crystalline Ti3ZnC4 on an a-Al2O3 substrate was studied in ML-r2SCAN (remark: a learned potential made the glass; this method failed a lab check), where its metal gate effective work function equals 3.8 eV.

Mn3Ir on an a-ZrO2 substrate was studied in ML-r2SCAN (remark: a learned potential made the glass; this method failed a lab check), where its metal gate effective work function equals 4.4 eV.

crystalline ZrWC2 on an a-ZrO2 substrate was studied in ML-r2SCAN (remark: a learned potential made the glass; this method failed a lab check), where its metal gate effective work function equals 3.9 eV.

FeTi on an a-SiO2 substrate was studied in ML-r2SCAN (remark: a learned potential made the glass; this method failed a lab check), where its metal gate effective work function equals 3.7 eV.

Nb3Mg on an a-SiO2 substrate was studied in ML-r2SCAN (remark: a learned potential made the glass; this method failed a lab check), where its metal gate effective work function equals 3.4 eV.

Within ML-r2SCAN, Lu3In on an a-HfO2 substrate (remark: a learned potential made the glass; this method failed a lab check) is found to have a metal gate effective work function of 3.3 eV.

Within ML-r2SCAN, crystalline Nb3YN4 on an a-HfO2 substrate (remark: a learned potential made the glass; this method failed a lab check) is found to have a metal gate effective work function of 3.5 eV.

Within ML-r2SCAN, Nb3Be on amorphous HfO2 (remark: a learned potential made the glass; this method failed a lab check) is found to have a metal gate effective work function of 3.7 eV.